{"compound": "cubic Zn4GaTi", "space_group": "P4332", "method": "ML-r2SCAN meta-GGA", "11 component of the elastic stiffness tensor in Voigt notation [GPa]": 186}
{"compound": "trigonal Co2In2ScLa", "space_group": "P-3m1", "method": "ML-r2SCAN meta-GGA", "E [GPa]": 85}